At the ML-r2SCAN meta-GGA level, a dilute Hf solute in Rh (Fm-3m) shows a solution energy relative to the elemental solute of -2.62 eV. At the ML-DD-RSH-CAM level, P vacancy in HgMgSn2P4 (I-4) (remark: further charges may be stable) shows a (+1/0) level relative to the valence band maximum of 0.66 eV. At the ML-r2SCAN+rVV10 level, Mg4Nb2O9(0001) [P-3c1] deposited on SiTe2(01-11) [P-3m1] (remark: this method failed a lab check) shows an ideal work of separation of 0.38 J/m^2. At the ML-r2SCAN meta-GGA level, PtAs2O6 (P-31m) shows an ε_inf of 5.32. At the ML-HSE06 hybrid DFT level, a Te vacancy (VTe) in ordered ZnTe0.5Se0.5 (I-42d) (remark: further charges may be stable) shows a (+1/0) level relative to the valence band maximum of 1.09 eV. At the ML-r2SCAN meta-GGA level, the (012) surface of Sr2VS4 (Pnma) shows a surface energy σ of 0.46 J/m^2. According to ML-HSE06 with spin-orbit coupling, ordered K1.5Na1.5CaTl3Br8 (P2_1) has an estimated energy gap of 3.91 eV. At the ML-r2SCAN meta-GGA level, W3Ni5 (P2_1/c) shows a compression modulus of 278 GPa. According to ML-r2SCAN meta-GGA, Li3BaHoO4 (C2/m) has a total (electronic + ionic) dielectric constant of 17.9. At the ML-HSE06 hybrid DFT level, the (10-1) surface plane of Pt2RaS4 (P2_1/m) (from the bulk band edges) shows an E_vac − E_VBM of 5.45 eV. At the ML model of a dielectric-dependent hybrid+SOC level, NaSbO3/K0.5Ag0.5Nb0.75Sb0.25O3 on SrTiO3(001) (remark: this method failed a lab check) shows a barrier height for electrons going from NaSbO3 to K0.5Ag0.5Nb0.75Sb0.25O3 of 0.54 eV. At the ML-r2SCAN meta-GGA level, the AlCo/a-ZrO2 interface (remark: a learned potential made the glass; this method failed a lab check) shows a gate electrode EWF of 3.88 eV. At the ML-r2SCAN meta-GGA level, MnBaNd2Ca2O8 (P2_1) shows a compression modulus of 126 GPa. According to ML-HSE06+SOC, the interface of InxGa1−xAs (x = 0.375) with Al0.375Ga0.625As0.0625Sb0.9375 (substrate: GaAs0.6875P0.3125(001)) (remark: this method failed a lab check) has a barrier height for holes going from In0.375Ga0.625As to Al0.375Ga0.625As0.0625Sb0.9375 of -0.81 eV. According to an ML model of a dielectric-dependent hybrid+SOC, PbTiO3/BaTiO3 on NaTa0.5Sb0.5O3(001) (remark: this method failed a lab check) has a barrier height for electrons going from PbTiO3 to BaTiO3 of -0.09 eV. According to ML-r2SCAN+rVV10, C6H14ClNO (P2_1) has an enthalpy of formation of -0.32 eV atom⁻¹. At the ML-r2SCAN meta-GGA level, LiBi2RuO6 (R3) (at 300 K) shows a phonon thermal conductivity of the isotopically pure crystal of 1.95 W m⁻¹ K⁻¹. At the ML-r2SCAN+U level, DyV2WN3O17 (P-1) shows a shear modulus of 15.2 GPa. According to ML-r2SCAN+U, PuCoPbO6 (P-31c) has an estimated energy gap of 1.14 eV. At the ML-r2SCAN with HSE06 band edges level, a N-for-S substitution (NS) in Ca3SeS2 (P-3m1) (remark: further charges may be stable) shows a (0/-1) level relative to the valence band maximum of 1.03 eV. At the ML-r2SCAN meta-GGA level, the (114) surface plane of AgRuEr2 (P4/mmm) shows a vacuum work function of 3.29 eV. According to ML-r2SCAN meta-GGA, AlZrSc2C (P4/mmm) (remark: without LO-TO splitting) has a highest Γ-point phonon frequency of 541 1/cm. At the ML-r2SCAN meta-GGA level, Ca2Zn2AgSb2AuO12 (Cc) shows a total (electronic + ionic) dielectric constant of 15.2. According to ML-r2SCAN+U, PdRu2Ba3O9 (P-3m1) has a compression modulus of 148 GPa. According to ML-r2SCAN meta-GGA, F in Mo at 800 K has a free energy change per solute atom on segregation from the bulk to grain boundaries of -2.64 eV. According to ML-r2SCAN with HSE06 band edges, Fe3Sn on Ge(111) (remark: this method failed a lab check) has an n-type barrier height of 0.57 eV. According to ML-HSE06 hybrid DFT, a Ta antisite on the Cr site (TaCr) in TaCrO4 (Pnc2) (remark: further charges may be stable) has a (0/-1) level relative to the valence band maximum of 3.75 eV. At the ML model of a learned potential level, non-crystalline Te0.74Al0.26O1.528N0.228 shows a mass density ρ_m of 4.35 g/cm^3. According to ML-r2SCAN meta-GGA, Ti2Ga3 on AlGaAs2(110) has an interfacial energy of 0.91 J/m^2. At the ML-r2SCAN meta-GGA level, CrY3O6 (P-1) (temperature: 300 K) shows a phonon thermal conductivity of the isotopically pure crystal of 9.6 W m⁻¹ K⁻¹. At the ML-HSE06 hybrid DFT level, a N-for-Se substitution (NSe) in A-site-ordered spinel Cr4InCuSe8 (remark: further charges may be stable) shows a (0/-1) level relative to the valence band maximum of 0.18 eV. At the ML-r2SCAN+rVV10 with HSE06 band edges level, the Nb(110)/YAlO3(100) interface shows an n-type barrier height of 2.66 eV.